Machine-learning estimates, not calculations

surrogate HSE06 gives a nearest-neighbor pair of a Sr atom occupying a Hf site and B at a Hf site in monoclinic HfO2 in P21/c a binding energy (positive if they attract) (Fermi level at the conduction band's bottom) of -0.11 eV.